# Values estimated by a neural network for materials that may not exist (not first-principles results)

Q: What does ML-r²SCAN give for Sc2Zn7 (R-3m)?
A: The interband ε2 (3 eV) is 15.7.

Q: What does ML-r²SCAN give for MgTi intermetallic (P4/nmm)?
A: The interband ε2 (3 eV) is 13.7.

Q: What does ML-r²SCAN give for HfFe₂Si₃Ni₂ (P4/mmm)?
A: The interband ε2 (3 eV) is 14.1.

Q: What does ML-r²SCAN give for La₁₂Ni₆Ag intermetallic (Im3̄)?
A: The interband ε2 (3 eV) is 11.2.

Q: What does ML-r²SCAN give for Mg2Ni2Al (P4/mbm)?
A: The interband ε2 (3 eV) is 12.9.

Q: What does ML-r²SCAN give for Sr3Au2 (R-3)?
A: The interband ε2 (3 eV) is 2.38.

Q: What does ML-r²SCAN give for magnesium palladium platinum germanide (Mg₂PdPt₄Ge₃) (P4̄m2)?
A: The interband ε2 (3 eV) is 10.6.

Q: What does ML-r²SCAN give for thorium platinum carbide (Th₃PtC) (Pm3̄m)?
A: The interband ε2 (3 eV) is 8.9.